A fitted model's guesses for possibly hypothetical materials

formula, space group, case, method, remark, result
LaSrCu2, "P4/mmm, #123", "La/Sr site exchange, charge: 0", ML-DFT-r2SCAN, -, energy to exchange two nearby atoms 0.00 eV
In0.4375Ga0.5625As0.4375Sb0.5625/Al0.375Ga0.625As0.0625Sb0.9375 on InSb(001), -, -, ML-HSE06 + SOC, this method failed a lab check, hole barrier from the first layer into the second 0.04 eV
Li3VO4, "P2/c, #13", "(10-1) surface, from the bulk band edges", ML-DFT-r2SCAN, -, ionization potential 6.42 eV
Ir2TaIn, "Fm-3m, #225", (331) surface, ML-r2SCAN+rVV10, -, work function 4.67 eV
PbSc2Te4, "Pnma, #62", hydrogen in an interstitial position (H_i), ML-DFT-HSE06, further charges may be stable, transition level above valence band (0/-1) 0.60 eV
Zn4Ti3N6, "R-3m, #166", -, ML-DFT-r2SCAN, -, formation energy -0.89 eV per atom
Pu6In3Ag7Te4, I4mm, -, ML-r2SCAN+rVV10, -, formation energy -0.64 eV per atom
La, P63/mmc, dilute Co solute, ML-DFT-r2SCAN, -, heat of solution from its element 0.82 eV
Cr(110) on BaSO4(100) (baryte structure), -, -, ML-r2SCAN+rVV10 with HSE06 band edges, -, electron barrier 2.86 eV
interface between Mo2C and H-terminated diamond(001), -, -, ML-r2SCAN with HSE06 band edges, this method failed a lab check, electron barrier 4.80 eV
Ac3Th3Mg2Pa3O20, Imm2, -, ML-DFT-r2SCAN, without LO-TO splitting, highest zone-center phonon frequency 670 cm⁻¹
C14H12BrNO, "P21, #4", "(101) surface, from the bulk band edges", ML-DFT-HSE06, -, ionization potential 6.11 eV
Ba2CaWO6(110) grown on CdSiAs2(110), -, -, ML-r2SCAN+rVV10, this method failed a lab check, work of separation 0.96 J/m²
amorphous Si75Ti17Al8 oxide, -, -, ML-r2SCAN with HSE06's shift, a learned potential made the glass; this method failed a lab check, estimated Tauc gap 4.81 eV
Al10InCo6Mo15Au3, P1, -, ML-DFT-r2SCAN, -, formation energy -0.20 eV per atom
interface between Ta2B and Ge(110), -, -, ML-r2SCAN with HSE06 band edges, this method failed a lab check, electron barrier 0.47 eV
Pr2GaN3, "C2/c, #15", (100) surface, ML-r2SCAN+rVV10, -, surface energy 1.49 J/m²
CoNi9Al2, P-1, -, ML-DFT-r2SCAN, -, shear modulus 97 GPa
Pd6Cu5Te, "Immm, #71", -, ML-DFT-r2SCAN, -, plasma frequency 4.18 eV
GaSb0.0625As0.9375/Al0.5625In0.4375As interface on Al0.125Ga0.875P(001), -, -, ML-HSE06 + SOC, this method failed a lab check, hole barrier from the first layer into the second 0.30 eV
Bi4Ta2O11, "P-1, #2", tungsten replacing tantalum (W_Ta), ML-DD-RSH-CAM, further charges may be stable, transition level above valence band (0/-1) 3.68 eV
amorphous Zr38S44Se18, -, -, ML-r2SCAN+rVV10, a learned potential made the glass, Young's modulus 69 GPa
Mg16SnSi15N32, P1, -, ML-r2SCANh, -, estimated band gap 4.77 eV
ZnInTiN3, "P21, #4", (101) surface, ML-DFT-r2SCAN, -, ionization potential 5.26 eV